Properties predicted by machine learning:

With ML-DFT (r2SCAN), we obtain for Ti2InCuAu2S2 (space group I-4m2) an imaginary part of the interband dielectric function at 0.5 eV of 35.4.
Calculations on triclinic LiCa4La2B6Sb3O24 (space group P-1, no. 2) with ML-DFT (r2SCAN) yield a highest longitudinal-optic mode frequency at the Brillouin zone centre of 1385 1/cm.
Calculations on Zn2CoGe2 (space group P-3) with ML-DFT (r2SCAN) yield a first-moment Debye temperature of 298 K.
Calculations on orthorhombic Hf3SnO8 (space group Immm, no. 71) with ML-hybrid DFT (HSE06) yield a reflectance in the transparent region below the gap of 0.113.